Estimates, from a fitted model

Summary
Sc₀.₁Yb₁.₉Si₂O₇
ML-estimated Young's modulus: 190 gigapascals